# Neural-network predictions for possibly hypothetical materials (not calculations)

With ML-r²SCAN, we obtain for Ga2AgSrSi [Imm2, orthorhombic] an electronic DOS at the Fermi energy of 0.233 per eV per atom.